Learned estimates of DFT results for known or invented materials:

At the ML-r²SCAN level, Ru24BSb11 (P-62m) shows a cohesive energy (E_coh) of 5.10 eV atom⁻¹.
At the ML-r²SCAN level, Ca2Hf2Al6C7 (P-3m1) shows a cohesive energy (E_coh) of 5.88 eV atom⁻¹.
At the ML-r2SCAN+rVV10 level, C10H12ClPO3S (P-1) shows a cohesive energy (E_coh) of 4.67 eV atom⁻¹.
According to ML-r²SCAN, YTiGe2Sb2 (P4mm) has a cohesive energy (E_coh) of 4.22 eV atom⁻¹.
According to ML-r²SCAN, CsAg2P6O18 (C2/m) has a cohesive energy (E_coh) of 4.80 eV atom⁻¹.
At the ML-r²SCAN level, Ru2Ir3 (R-3m) shows a cohesive energy (E_coh) of 6.84 eV atom⁻¹.
According to ML-r²SCAN, TiTaMoGa (Cmme) has a cohesive energy (E_coh) of 5.59 eV atom⁻¹.
At the ML-r²SCAN level, Ag6Mg6Se (Immm) shows a cohesive energy (E_coh) of 2.55 eV atom⁻¹.
According to ML-r2SCAN+rVV10, In2PO4 (C2) has a cohesive energy (E_coh) of 4.76 eV atom⁻¹.
According to ML-r2SCAN+rVV10, Zr2Hf3Ge4 (Pnma) has a cohesive energy (E_coh) of 6.31 eV atom⁻¹.
At the ML-r²SCAN level, Ca2Au4Al3Sn (P-4m2) shows a cohesive energy (E_coh) of 3.81 eV atom⁻¹.
According to ML-r²SCAN, SrIn2Sn2 (C2/m) has a cohesive energy (E_coh) of 2.94 eV atom⁻¹.
At the ML-r²SCAN level, Mo2FeGe (P2_1/m) shows a cohesive energy (E_coh) of 4.97 eV atom⁻¹.
At the ML-r2SCAN+rVV10 level, Sr2AlCo (R3m) shows a cohesive energy (E_coh) of 3.20 eV atom⁻¹.
At the ML-r²SCAN level, Na16Nb2ON8 (R-3) shows a cohesive energy (E_coh) of 3.20 eV atom⁻¹.
At the ML-r²SCAN level, SrIn2GaAl (I4mm) shows a cohesive energy (E_coh) of 2.98 eV atom⁻¹.
According to ML-r²SCAN, GaSnS2 (I4/mcm) has a cohesive energy (E_coh) of 3.49 eV atom⁻¹.
At the ML-r²SCAN level, Ca2PdMg (P2/m) shows a cohesive energy (E_coh) of 2.90 eV atom⁻¹.
According to ML-r²SCAN, BaCaMg2Si2 (P-3m1) has a cohesive energy (E_coh) of 3.19 eV atom⁻¹.
At the ML-r²SCAN level, Sr3LaGa6Ge2Ir8 (P-4m2) shows a cohesive energy (E_coh) of 5.24 eV atom⁻¹.
According to ML-r²SCAN, CaNa2SnTe4 (I222) has a cohesive energy (E_coh) of 3.01 eV atom⁻¹.
At the ML-r2SCAN+rVV10 level, Cs2Ce2TeO3 (P3m1) shows a cohesive energy (E_coh) of 5.23 eV atom⁻¹.
According to ML-r²SCAN, silver thioarsenate (Ag3AsS4) (P4_1) has a cohesive energy (E_coh) of 3.02 eV atom⁻¹.
At the ML-r²SCAN level, Hf4MoN4 (I4/m) shows a cohesive energy (E_coh) of 7.27 eV atom⁻¹.